# Properties predicted by machine learning (not calculations)

ML-r²SCAN run on SrSnIrO6 (P-31c), (10-10) surface finished: ΔE_O* (r2SCAN) = 2.66 eV